Rough figures, taken from calculations and perturbed at random.

Within approximate r²SCAN, the segregation energy E$_{seg}$ from the In$_{0.5}$Ga$_{0.5}$As interior for In$_{0.5}$Ga$_{0.5}$As on InP(001) with F incorporated interstitially at the interface (0.72·10¹⁴ at./cm²) comes to -0.3 eV.
Within the approximate HSE06 approximation, the segregation energy E$_{seg}$ from the Si$_{0.5}$Ge$_{0.5}$ interior for Ga_Ge or Ga_Si at the Si$_{0.5}$Ge$_{0.5}$/Ge(001) heterointerface (1.55·10¹⁴ at./cm²) (remark: the alloy is an ordered stand-in) takes the value -0.1 eV.
[approximate r²SCAN] The E(impurity at interface) − E(impurity in bulk Si) for Se replacing Ge or Si at the interface between Ge and the Si(110) substrate (0.8·10¹⁴ at./cm²) is -0.2 eV.
For reference, the approximate r²SCAN E(impurity at interface) − E(impurity in bulk Ge) for B_Ge or B_Si at the Si$_{0.5}$Ge$_{0.5}$/Ge(001) heterointerface (1.55·10¹⁴ at./cm²) (remark: the alloy is an ordered stand-in) is about 0.00 eV.
The approximate HSE06 functional places the E(impurity at interface) − E(impurity in bulk Ge) for Bi substituting for Ge at the interface between GaAs and the Ge(001) substrate (1.55·10¹⁴ at./cm²) at about -0.02 eV.
Modelling B substituting for Al or Ga at the Al$_{0.5}$Ga$_{0.5}$As/GaAs(001) interface (0.78·10¹⁴ at./cm²) with approximate r²SCAN, one finds that the segregation energy E$_{seg}$ from the GaAs interior is -0.03 eV.
In this work, the segregation energy E$_{seg}$ from the In$_{0.5}$Al$_{0.5}$As interior for Te in place of As at the interface of In0.5Al0.5As on In0.5Ga0.5As(001) (0.72×10¹⁴ per cm²) at the approximate r²SCAN level is about -0.28 eV.
The table lists the approximate r²SCAN segregation energy E$_{seg}$ from the In$_{0.5}$Ga$_{0.5}$As interior for Ge substituting for Ga or In at the In$_{0.5}$Ga$_{0.5}$As/InP(001) interface (1.43·10¹⁴ at./cm²) as about 0.0 eV.
The segregation energy E$_{seg}$ from the In$_{0.5}$Ga$_{0.5}$P interior that approximate r²SCAN assigns to Fe substituting for Al, Ga or In at the In$_{0.5}$Al$_{0.5}$P/In$_{0.5}$Ga$_{0.5}$P(001) interface (1.55·10¹⁴ at./cm²) is -0.02 eV.
The approximate HSE06 value of the segregation energy E$_{seg}$ from the GaAs interior for interfacial As-site Te in the Al$_{0.5}$Ga$_{0.5}$As/GaAs(001) heterostructure (1.56·10¹⁴ at./cm²) is about -0.06 eV.
Modelling interfacial As-site Sb in the In$_{0.25}$Ga$_{0.75}$As/GaAs(001) heterostructure (0.78·10¹⁴ at./cm²) with approximate r²SCAN, one finds that the segregation energy E$_{seg}$ from the GaAs interior is about 0.0 eV.
Approximate r²SCAN puts the segregation energy E$_{seg}$ from the GaAs interior for O_i at the GaAs/Ge(110) heterointerface (1.46·10¹⁴ at./cm²) at -0.77 eV.
